At the ML-r2SCAN with HSE06 band edges level, the TaRh₃/4H-SiC(0001) metal-semiconductor junction (remark: this method failed a lab check) shows an electron barrier height of 1.72 eV. At the ML-r2SCAN+rVV10 level, PrMg(100) (Pm3̄m) on top of BaHCl(001) (P4/nmm) (remark: this method failed a lab check) shows a work of separation W_sep of 0.48 J/m^2. At the ML-DFT (r2SCAN) level, scandium bismuth sulfide (Sc₂Bi₂S) (R3̄m) shows a shear modulus of 20.1 GPa. According to ML-DFT (r2SCAN), the (110) surface plane of CrHKO₄ (P1̄) (from the bulk band edges) has a valence band maximum below the vacuum level of 7.53 eV. According to ML-HSE06+SOC, In₀.₅₆₂₅Al₀.₄₃₇₅As₀.₅Sb₀.₅/GaAs₀.₀₆₂₅Sb₀.₉₃₇₅ (substrate: In₀.₆₈₇₅Ga₀.₃₁₂₅As(001)) (remark: this method failed a lab check) has a valence band step from GaAs₀.₀₆₂₅Sb₀.₉₃₇₅ to In₀.₅₆₂₅Al₀.₄₃₇₅As₀.₅Sb₀.₅ of -0.42 eV. At the ML-DFT (r2SCAN) level, a solid solution of chromium in molybdenum at a temperature of 450 K shows a grain boundary segregation free energy of -0.44 eV. At the ML-HSE06+SOC level, Zn₀.₃₇₅Cd₀.₆₂₅Se/In₀.₅Ga₀.₅As (substrate: InP(001)) (remark: this method failed a lab check) shows a conduction band step from Zn₀.₃₇₅Cd₀.₆₂₅Se to In₀.₅Ga₀.₅As of -0.16 eV. According to ML-DFT (r2SCAN), the HfC/CdS(101̄0) metal-semiconductor junction has an interfacial energy of 0.19 J/m^2. At the ML-r2SCAN and r2SCAN+rVV10 level, GeNa₄Te₄ (P1) shows a static ε_r of 9.9. At the ML-DFT (r2SCAN) level, tantalum gallium carbide (Ta₄Ga₂C₃) (P3̄m1) shows a predicted band gap E_g of 0.00 eV. At the ML-HSE06+SOC level, In₀.₆₂₅Al₀.₃₇₅As₀.₅₆₂₅Sb₀.₄₃₇₅/InAs (substrate: In₀.₅₅Ga₀.₄₅As(001)) (remark: this method failed a lab check) shows a conduction band step from In₀.₆₂₅Al₀.₃₇₅As₀.₅₆₂₅Sb₀.₄₃₇₅ to InAs of -0.75 eV. At the ML-hybrid DFT (HSE06) level, Gd8Hf8O27 (P-4m2) shows a predicted band gap E_g of 1.87 eV.